Output of a DFT surrogate for real and hypothetical materials (not simulated directly)

Within ML-DFT (r2SCAN), CuAg4Ga4 in I4/mmm is found to have a ΔEf of 0.08 eV/atom.
monoclinic C4H14Cl2NO8Nd in P21, #4 was studied in ML-r²SCAN+rVV10, where its ΔEf equals -1.10 eV/atom.
monoclinic Au2 Bi1 Si3 in P21/m, #11 was studied in ML-DFT (r2SCAN), where its ΔEf equals 0.03 eV/atom.
Within ML-DFT (r2SCAN), monoclinic Ni5 Pd1 Sb1 Se2 in Cc, #9 is found to have a ΔEf of -0.19 eV/atom.
Within ML-DFT (r2SCAN), orthorhombic Al7 Pd6 Zn7 in P2221, #17 is found to have a ΔEf of -0.52 eV/atom.
CuNi2Ag3Ge2O8 in Amm2 was studied in ML-r²SCAN+U, where its ΔEf equals -1.12 eV/atom.
orthorhombic Au6 Ge5 K3 Si1 in Imm2, #44 was studied in ML-DFT (r2SCAN), where its ΔEf equals -0.22 eV/atom.
Within ML-DFT (r2SCAN), orthorhombic Al5 Au1 Ge4 in Cmcm, #63 is found to have a ΔEf of -0.06 eV/atom.
hexagonal Ag2 Ba2 Mn3 O14 Ti1 in P-6m2, #187 was studied in ML-r²SCAN+U, where its ΔEf equals -1.87 eV/atom.
tetragonal Ce1 Ru1 Si5 in P42/mmc, #131 was studied in ML-DFT (r2SCAN), where its ΔEf equals -0.48 eV/atom.
Within ML-r²SCAN+U, triclinic B3 Mn5 O28 Pb3 V5 in P-1, #2 is found to have a ΔEf of -2.24 eV/atom.
Within ML-r²SCAN+U, orthorhombic O20 Sb5 Y3 Yb2 in C222, #21 is found to have a ΔEf of -2.63 eV/atom.